Pt2MoTe4 in P2_1/m by ML-DFT (r2SCAN) => size of the spin polarisation at Fermi level 1.3 %
Nd2Cr2O7 in C2/m by ML-r2SCAN+U => distance to the next valence band of its spin 0.028 eV
BaCa4Mg6Ni16P12 in P3m1 by ML-DFT (r2SCAN) => interband ε2 (0.5 eV) 51
Rb3AcSi2O7 in P6_3/mcm by ML-DFT (r2SCAN) => electron mass (in the ab plane) 0.51 m_e
Sc6UO12 in R-3 by ML-DFT (r2SCAN) => highest polar longitudinal frequency 758 cm-1
Y2Ni4ZnGe3 in P-4m2 by ML-DFT (r2SCAN) => elastic constant (C66) 33.8 GPa
LaPtSi4 in Cmcm by ML-DFT (r2SCAN) => highest plasma frequency 4.94 eV
C14Cl14N2S3 in P-1 by ML-r2SCAN+rVV10 shifted to the HSE06 gap => Abbe number 10.6
LaMg in Pm-3m by ML-DFT (r2SCAN) => universal anisotropy index 2.9
LaPO4(010) (monazite type)/Cu(111) interface by ML-r2SCAN+rVV10 (remark: this method failed a lab check) => work of adhesion (at most twice the metal's surface energy) 0.60 J/m²
Ba2La5Tl2In6Ru2 in P-1 by ML-DFT (r2SCAN) => interband ε2 (0.5 eV) 56
R-3c MgCO3(10-14) on Fm-3m PbS(110) by ML-r2SCAN+rVV10 => shortest distance across 2.67 Å
LiCaAs2O7 in P2 by ML-r2SCAN+U and HSE06 => largest thickness coupling k2 1.67 %
platinum(IV) sulfate (Pt(SO4)2) in P2_1/c by ML-DFT (r2SCAN) => widest phonon gap 206 cm-1
Rh5Cu2AlB2 in P4/mbm by ML-DFT (r2SCAN) => interband ε2 (5 eV) 7.25
Ra2NdCrO6 in Fm-3m by ML-DFT (r2SCAN) => interband ε2 (0.75 eV) 1.88